Formula & Symmetry & Case & Method & Remark & Result \\
\hline
amorphous HfKO$_x$ (Hf:K = 78:22) & - & - & ML-r2SCAN with HSE06's shift & a learned potential made the glass; this method failed a lab check & estimated Tauc gap 5.5 eV \\
Pd(001) bonded to Mo-terminated Mo$_3$Si(001) (A15 type) & - & - & ML-r2SCAN+rVV10 & this method failed a lab check & work of separation 4.5 J/m² \\
Mo$_2$GaV$_2$AlHf$_2$C$_4$ & P6$_3$/mmc, hexagonal & - & ML-DFT (r2SCAN) & - & resistivity at 300 K 51 μΩ cm \\
amorphous Fe59Mo18B16Nb7 & - & - & ML-DFT (r2SCAN) & a learned potential made the glass & formation energy 0.1 eV/atom \\
Cs$_2$BO$_3$H & Pnma, orthorhombic & - & ML-DFT (r2SCAN) & - & hole mass 6 m_e \\
In$_{0.8125}$Ga$_{0.1875}$As$_{0.6875}$P$_{0.3125}$/In$_{0.5}$Al$_{0.375}$Ga$_{0.125}$As interface (substrate: GaAs(110)) & - & - & ML-HSE06 + spin-orbit coupling & this method failed a lab check & hole barrier from the first layer into the second 0.1 eV \\
Ba$_3$O$_4$ & P6$_3$/m, hexagonal & - & ML-r2SCAN, quasi-harmonic to first order & - & mean linear thermal expansion at 300 K by r2SCAN 16 10⁻⁶/K \\
ML GaS/Zn(10$\bar{1}$0) interface & - & - & ML-r2SCAN+rVV10 & - & unrelaxed work of separation 0.3 J/m² \\
Al2Ti2O7 & C2/c & (11-1) surface & ML-DFT (r2SCAN) & - & ionization potential 7.7 eV \\
In$_4$Ge$_3$As$_6$S$_{21}$ & P$\bar{1}$, triclinic & - & ML-r2SCAN and r2SCAN+rVV10 & - & static dielectric constant 11 \\
AlCo$_3$Si$_2$Bi$_2$ & P6$_3$/m, hexagonal & - & ML-r2SCAN+rVV10 & without LO-TO splitting & highest zone-center phonon frequency 467 cm⁻¹ \\
P21/m TaS3(10-1) on P213 RuSi(100) & - & - & ML-r2SCAN+rVV10 with HSE06 band edges & this method failed a lab check & electron barrier 0.4 eV \\
AlCu$_3$Pd$_4$ & I$\bar{4}$m2, tetragonal & (1 1 4)-oriented surface & ML-DFT (r2SCAN) & - & work function 4.8 eV \\
NaCl(100) (Fm$\bar{3}$m)/Y$_3$Al$_5$O$_{12}$(110) (Ia$\bar{3}$d) heterojunction & - & - & ML-r2SCAN+rVV10 with HSE06 band edges & - & valence offset (film less substrate) -0.8 eV \\
La2CuGe2 & Pbam & - & ML-DFT (r2SCAN) & - & estimated band gap 0.0 eV \\
Co$_4$Nd$_3$Ge$_4$ & Immm, orthorhombic & - & ML-DFT (PBEsol) & 4f levels left out & estimated band gap 0.0 eV \\
amorphous Si$_{0.52}$Mg$_{0.48}$O$_x$ & - & - & ML-DFT (r2SCAN) & a learned potential made the glass & estimated gap with tail states 4.3 eV \\
Sb(0001) bonded to LaOBr(001) (matlockite type) & - & - & ML-r2SCAN+rVV10 & this method failed a lab check & work of separation 0.2 J/m² \\
Ag$_2$PdBa$_3$ & Pnma, orthorhombic & - & ML-DFT (r2SCAN) & - & formation energy -0.4 eV per atom \\
TiZr$_3$Gd$_4$Ca$_4$O$_{18}$ & P$\bar{4}$m2, tetragonal & - & an ML model of a calculation of effective masses (r2SCAN on HSE06's structure, without spin-orbit coupling) & - & mean hole mass 3.0 mₑ \\
MnZnS$_2$ & R3m, rhombohedral & absolute temperature 300 K & ML-DFT (r2SCAN) & - & isotopically pure lattice thermal conductivity 19 W/(m K) \\
Th$_2$O$_3$Te & P4/nmm, tetragonal & (1 0 2)-oriented surface & ML-DFT (r2SCAN) & - & adsorption energy of O by r2SCAN 0.2 eV \\
crystalline Hf$_3$MoN$_4$/a-HfO$_2$ interface, interfacial oxygen 4.5 nm⁻² & - & - & ML-DFT (r2SCAN) & a learned potential made the glass & unrelaxed work of separation 5.4 J/m² \\
W$_3$InN$_5$ & Pmc2$_1$, orthorhombic & - & ML-DFT (r2SCAN) & - & formation energy -0.4 eV per atom \\